Rough figures, taken from calculations and perturbed at random

Compound & System & Functional & Remark & Result \\
\hline
α-quartz SiO2 & Hf on Si's site next to S on O's site & approximate HSE06 & Hf_Si–S_O(+3) may not be converged; S_O(+2) may not be converged; the host may rearrange around S_O(+2) & pair binding energy at total charge +3 2.55 eV \\
CuAu-type InGaAs2 & Si on Ga's site next to a vacancy of In, an ordered alloy & approximate HSE06 & Si_Ga–v_In(-1) can rearrange into a lower defect; Si_Ga–v_In can rearrange into a lower defect; v_In can rearrange into a lower defect & binding energy (positive if they attract) (Si_Ga(+1) + v_In(-2) → Si_Ga–v_In(-1)) 0.8 eV \\